{"compound": "Mg3Cd2TeSe4", "space_group": "P21/c", "system": "(010) surface", "method": "ML-r²SCAN", "IP [eV]": 5.87}
{"compound": "a-Si0.61La0.31Ti0.08O1.845", "method": "an ML model of a learned potential", "density ρ [g/cm^3]": 3.69}
{"compound": "Mg(0001) deposited on CaF2(111)", "method": "ML-r²SCAN+rVV10", "remark": "this method failed a lab check", "work of separation (WoS) [J/m²]": 0.30}
{"compound": "Na2PtH6", "space_group": "Fm-3m", "system": "Mg on Na's site", "method": "ML-r²SCAN with HSE06 band edges", "remark": "further charges may be stable", "(0/+) thermodynamic transition level above the valence band edge [eV]": 4.48}